Surrogate-model predictions for real and hypothetical materials (not simulated directly)

AgNbSiS4 in Pmma, #51 by ML-r²SCAN+rVV10 → plasma energy ħω_p 1.30 eV
amorphous Sb19Ge26Te55 by an ML model of a learned potential → dens. 5.78 g/cm³
ZnGa2SnO6 in R3, (10-14) surface by ML-r²SCAN → surface energy 1.39 J/m^2
ordered Ta1.5Nb0.5Ni in Fd-3m, #227 by ML-r²SCAN → bulk modulus B0 213 GPa
Rb3Ba2PuO6 in C2/m, #12 by ML-r²SCAN+U+rVV10 → heat of formation -2.53 eV per atom
Sc6Cu5Si4Ag5 in I4mm, #107 by ML-r²SCAN → plasma energy ħω_p 2.70 eV
Pd8Pt3Au (001) surface in P-1, #2 by ML-r²SCAN → E_vac − EF 5.13 eV
4H SiC(0001)A/GaS(0001) interface by ML-r²SCAN+rVV10 with HSE06 band edges → valence band offset (film relative to the substrate) -0.60 eV